Predictions of a model fitted to DFT for possibly hypothetical materials

Task: estimate the ML-r2SCAN+U result for LiFeAsO4 (Pnma, No. 62) (remark: without LO-TO splitting).
Answer: maximum zone-center phonon frequency (no LO-TO splitting) 870 cm^-1

Task: estimate the ML model of the study of adsorption in HSE06+D4 (starting from r2SCAN+rVV10's structures) result for Si3P4C2 (10-1) (P21/m, No. 11).
Answer: CO adsorption energy (HSE06+D4) -0.82 eV